Every entry in this file is a machine-learned estimate of what the listed functional would return, not a calculated or measured result. Some random noise has been added.

Using surrogate r2SCAN, we find that the dopant segregation energy (positive if the dopant prefers the semiconductor interior to every interface site) for N at an interstitial site at the boundary between Si(111) and a film of Hf3Si2 (remark: an idealized interface) is -2.0 eV.
The surrogate r2SCAN prediction for the energy of segregation (dopant at the optimal interface site minus dopant in the semiconductor) of B substituting for Si at the interface of Si(001) with an overlayer of Cr3Si (A15) (remark: an idealized interface) is -1.4 eV.
The surrogate r2SCAN result for the dopant segregation energy (positive if the dopant prefers the semiconductor interior to every interface site) of an interstitial Ta atom at the interface that SiGe(001) forms with HfMo2 (relaxed from COD 1522747) (remark: an idealized interface) is -3.3 eV.
Density functional theory with surrogate r2SCAN puts the interfacial segregation energy (energy at the preferred interface site, taking the semiconductor interior as zero) for the Sb-on-Si substitution at the boundary between Si(001) and a film of ZrGe2 (remark: an idealized interface) at -0.9 eV.
Method: surrogate r2SCAN; property: segregation energy (negative when the best interface site is more stable than a site inside the semiconductor); structure: an interstitial S atom at an interface site in the amorphous Al0.6Si0.4O1.7/Si(001) stack (remark: an idealized interface; a learned potential made the glass); value: -2.11 eV.
In the surrogate r2SCAN description of Fe at an interstitial site at the interface of WGe2 on Si(111) (remark: an idealized interface), the solute segregation energy (energy with the dopant at its preferred interface site less that with it in the semiconductor) is -1.72 eV.
The surrogate r2SCAN data give the segregation energy (minimum dopant energy over interface sites minus its energy within the semiconductor) for substitutional B on the Si site sitting between the amorphous SiO2 film and the Si(001) surface (remark: an idealized interface; a learned potential made the glass) as -0.4 eV.
